Estimated by a model fitted to DFT

titanium carbide (100) (Fm$\bar{3}$m)/ErNiSb(110) (F$\bar{4}$3m) junction
functional: ML-estimated r2SCAN+rVV10
remark: this method failed a lab check: work of separation
work of separation (WoS): 1.99 J m-2

hafnium oxide (101) (P4$_{2}$/nmc)/indium monoselenide (0001) (P$\bar{6}$m2) junction
functional: ML-estimated r2SCAN+rVV10
work of separation (WoS): 0.31 J m-2

technetium(10$\bar{1}$0) (P6$_{3}$/mmc)/cadmium diphosphide (100) (Pna2$_{1}$) junction
functional: ML-estimated r2SCAN+rVV10
remark: this method failed a lab check: work of separation
work of separation (WoS): 2.15 J m-2

LaGa$_{2}$(0001) (P6/mmm)/Ba$_{2}$OTe(001) (P4/nmm) junction
functional: ML-estimated r2SCAN+rVV10
remark: this method failed a lab check: work of separation
work of separation (WoS): 0.65 J m-2

C2/m Ga2O3(100) on P213 RuSi(100)
functional: ML-estimated r2SCAN+rVV10
work of separation (WoS): 0.91 J m-2

LaGa$_{2}$(10$\bar{1}$2) (P6/mmm)/trinickel silicide (111) (Pm$\bar{3}$m) junction
functional: ML-estimated r2SCAN+rVV10
work of separation (WoS): 2.58 J m-2

scandium monotelluride (10$\bar{1}$0) (P6$_{3}$/mmc)/hafnium ditelluride (0001) (P$\bar{3}$m1) junction
functional: ML-estimated r2SCAN+rVV10
work of separation (WoS): 0.22 J m-2

titanium disilicide (001) (Fddd)/niobium diarsenide (001) (C2/m) junction
functional: ML-estimated r2SCAN+rVV10
work of separation (WoS): 3.07 J m-2

SrNb$_{4}$O$_{6}$(001) (P4/mmm)/platinum disulfide (0001) (P$\bar{3}$m1) junction
functional: ML-estimated r2SCAN+rVV10
remark: this method failed a lab check: work of separation
work of separation (WoS): 1.35 J m-2

BaCu$_{2}$S$_{2}$(101) (Pnma)/CaZn$_{2}$As$_{2}$(0001) (P$\bar{3}$m1) junction
functional: ML-estimated r2SCAN+rVV10
work of separation (WoS): 0.84 J m-2

aluminum diboride (10$\bar{1}$2) (P6/mmm)/dititanium carbide (110) (Fd$\bar{3}$m) junction
functional: ML-estimated r2SCAN+rVV10
work of separation (WoS): 4.18 J m-2

K$_{2}$HgO$_{2}$(001) (I4/mmm)/lithium arsenide (10$\bar{1}$1) (P6$_{3}$/mmc) junction
functional: ML-estimated r2SCAN+rVV10
work of separation (WoS): 0.87 J m-2

AgMg(110) bonded to alumina(11$\bar{2}$0) (corundum structure)
functional: ML-estimated r2SCAN+rVV10
remark: this method failed a lab check: a work of adhesion's change between two substrates
interfacial cleavage energy: 1.08 J m-2

Pm-3m NdCd(110) on Pm-3m BaZrO3(110)
functional: ML-estimated r2SCAN+rVV10
remark: this method failed a lab check: work of separation
work of separation (WoS): 1.29 J m-2

PtSb(10$\bar{1}$0) (P6$_{3}$/mmc)/barium magnesium tungstate (100) (Fm$\bar{3}$m) junction
functional: ML-estimated r2SCAN+rVV10
remark: this method failed a lab check: work of separation
work of separation (WoS): 0.75 J m-2

silicon(110) (Fd$\bar{3}$m)/bismuth metasilicate (100) (Cmc2$_{1}$) junction
functional: ML-estimated r2SCAN+rVV10
work of separation (WoS): 2.17 J m-2

aluminum(001) bonded to N-ended Ti$_{3}$AlN(111) (antiperovskite structure)
functional: ML-estimated r2SCAN+rVV10
remark: this method has passed no lab check, and failed one on pairs that react
interfacial cleavage energy: 2.4 J m-2

nickel(001) bonded to tantalum monoboride (101) (CrB structure)
functional: ML-estimated r2SCAN+rVV10
remark: this method has passed no lab check, and failed one on pairs that react
interfacial cleavage energy: 4.69 J m-2

titanium nitride (100) (Fm$\bar{3}$m)/copper diselenide (101) (Pnnm) junction
functional: ML-estimated r2SCAN+rVV10
work of separation (WoS): 1.12 J m-2

copper disulfide (100) (Pa$\bar{3}$)/CoPt(001) (P4/mmm) junction
functional: ML-estimated r2SCAN+rVV10
work of separation (WoS): 2.84 J m-2

Fm-3m Rh(100) on Fm-3m PbSe(100)
functional: ML-estimated r2SCAN+rVV10
remark: this method failed a lab check: work of separation
work of separation (WoS): 2.44 J m-2

ruthenium aluminide (100) (Pm$\bar{3}$m)/YGe(001) (Cmcm) junction
functional: ML-estimated r2SCAN+rVV10
work of separation (WoS): 4.2 J m-2

I-42d AgAlS2(101) on I-42d ZnSnP2(100)
functional: ML-estimated r2SCAN+rVV10
work of separation (WoS): 0.6 J m-2

copper(001) bonded to lanthanum aluminate (10$\bar{1}$4) (rhombohedral perovskite structure)
functional: ML-estimated r2SCAN+rVV10
remark: this method failed a lab check: a work of adhesion's change between two substrates
interfacial cleavage energy: 1.22 J m-2

magnesium cyanamide (01$\bar{1}$2) (R$\bar{3}$m)/strontium peroxide (001) (I4/mmm) junction
functional: ML-estimated r2SCAN+rVV10
work of separation (WoS): 0.4 J m-2

scandium monosulfide (100) (Fm$\bar{3}$m)/lithium orthotantalate (001) (C2/c) junction
functional: ML-estimated r2SCAN+rVV10
remark: this method failed a lab check: work of separation
work of separation (WoS): 0.87 J m-2

yttrium disilicide (10$\bar{1}$1) (P6/mmm)/iridium monosilicide (010) (Pnma) junction
functional: ML-estimated r2SCAN+rVV10
work of separation (WoS): 2.88 J m-2

P4/nmm AcOCl(001) on Fm-3m SrF2(110)
functional: ML-estimated r2SCAN+rVV10
work of separation (WoS): 0.46 J m-2

scandium trialuminide (111) (Pm$\bar{3}$m)/lanthanum(0001) (P6$_{3}$/mmc) junction
functional: ML-estimated r2SCAN+rVV10
work of separation (WoS): 2.06 J m-2

Nb$_{3}$Si$_{2}$(100) (P4/mbm)/Ca$_{3}$PN(110) (Pm$\bar{3}$m) junction
functional: ML-estimated r2SCAN+rVV10
remark: this method failed a lab check: work of separation
work of separation (WoS): 1.97 J m-2

YZn(111) (Pm$\bar{3}$m)/yttrium oxyfluoride (0001) (R$\bar{3}$m) junction
functional: ML-estimated r2SCAN+rVV10
remark: this method failed a lab check: work of separation
work of separation (WoS): 0.82 J m-2

4H SiC(0001)B on P-3m1 MgO2H2(0001)
functional: ML-estimated r2SCAN+rVV10
work of separation (WoS): 1.07 J m-2